{"formula": "β-Al0.75In0.5Ga0.75O3/β-Al0.75In0.25GaO3 on β-Al1.25In0.5Ga0.25O3(−201)", "xc": "an ML model of a dielectric-dependent hybrid + spin-orbit coupling", "remark": "this method failed a lab check", "CBO (second layer relative to the first layer) [eV]": 0.26}
{"formula": "MgGeTeAu2S3", "sg": "P21", "xc": "ML-r2SCAN meta-GGA", "hole eff. mass [m_e]": 0.85}
{"formula": "HgCd2F6", "sg": "Immm", "xc": "ML-r2SCAN+rVV10", "hole eff. mass [m_e]": 3.6}
{"formula": "gallium telluride GaTe", "sg": "R-3m, #166", "case": "missing Te atom (v_Te)", "xc": "ML-HSE06 hybrid DFT", "remark": "further charges may be stable", "(0/-1) thermodynamic transition level above the valence band edge [eV]": 0.40}
{"formula": "magnesium cobalt rhodium arsenide MgCoRhAs", "sg": "F-43m, #216", "xc": "ML-r2SCAN meta-GGA", "plasma frequency ω_p [eV]": 4.05}
{"formula": "IrTi/a-SiO2", "xc": "ML-r2SCAN meta-GGA", "remark": "a learned potential made the glass", "unrelaxed interfacial separation energy per unit area [J/m^2]": 2.03}
{"formula": "amorphous Hf57Zr18Ba14Si11 oxynitride with 16% N", "xc": "ML-r2SCAN+rVV10", "remark": "a learned potential made the glass", "formation energy per atom (E_form) [eV atom⁻¹]": -3.24}
{"formula": "Si(110)/ZrN interface, with interfacial In", "xc": "ML-r2SCAN meta-GGA", "γ_int [J/m^2]": 1.56}